Output of a DFT surrogate for known or invented materials

(11-20) ZnAlSbTe surface (R3m, No. 160) | ML-r²SCAN+rVV10 | VBM depth below vacuum 5.21 eV
NiGeSb2 (P2_1/c, No. 14) | ML-r2SCAN meta-GGA | ΔHf -0.05 eV per atom
BFeO2Cl2 (P1, No. 1) | ML-r²SCAN+U+rVV10 | effective mass of electrons 32 m_0
gallium antimonide (P6_3mc, No. 186), silicon dopant on a gallium site (Si_Ga) | ML-HSE06 hybrid DFT (remark: further charges may be stable) | (1+/0) defect level above the top of the valence band 0.74 eV